Approximate values from a learned model (not simulated directly):

compound, theory, remark, Schottky barrier height for electrons [eV]
IrO₂/SiGe(001) Schottky junction, ML-r2SCAN with HSE06 band edges, this method failed a lab check, 0.7